Approximate values: calculated results with some random noise added.

As for InP/ZnSe0.625Te0.375 on InP(110) (remark: this method failed a lab check: barrier for electrons), the electron barrier from the first layer into the second with approximate HSE06 + spin-orbit coupling comes out at 0.15 eV.
For a ZnPS3/WSe2 van der Waals heterostructure (remark: this method failed a lab check: barrier for holes), the hole barrier from the lower sheet into the upper at the approximate r2SCAN+rVV10 with HSE06 band edges level of theory is about 1.62 eV.
Next is the Cd-for-Ga or Cd-for-In substitution at the heterointerface of In0.25Ga0.75As on (001)-oriented GaAs (1.56×10¹⁴ per cm²), where approximate DFT (r2SCAN) puts the segregation energy (from the interior of GaAs) at about -0.2 eV.
In approximate hybrid DFT (HSE06), the migration barrier (in all three dimensions) associated with the nitrogen–vacancy pair moving on the arsenic sublattice in cubic gallium arsenide (F-43m, No. 216, zinc-blende, singly positive) is about 2.7 eV.
Evaluating the hole barrier from the lower sheet into the upper for a MoSi2N4/Mo0.25W0.75Te2 van der Waals heterostructure (remark: this method failed a lab check: barrier for holes) with approximate r2SCAN+rVV10 with HSE06 band edges gives about 0.89 eV.
Entry for a MgS/Cd0.125Mg0.875S heterostructure, strained to GaAs (001): approximate HSE06 + spin-orbit coupling hole barrier from the first layer into the second = about -0.08 eV.
The approximate DFT (r2SCAN) number for the transition level above valence band (+1/0) of the boron-arsenic pair (B_Ga–As_Ga) in zinc blende gallium arsenide (F-43m, No. 216) is about -0.08 eV.
We consider VGe2 on AlN(000-1) (remark: this method failed its lab check), for which the approximate r2SCAN with HSE06 band edges electron barrier is about 2.02 eV.
We report the approximate hybrid DFT (HSE06) binding energy (positive if they attract) (between neutral defects) for a vacancy of Si next to interstitial H in zinc-blende SiGe (F-43m, an ordered alloy) as 2.26 eV.
With the approximate hybrid DFT (HSE06) functional, the binding energy (positive if they attract) (between neutral defects) for the sodium-sodium pair (Na_Cd–Na_Cd) in zinc blende cadmium telluride (F-43m, No. 216) (remark: a lower state of Na_Cd–Na_Cd(0) may be missing) works out to about 0.78 eV.
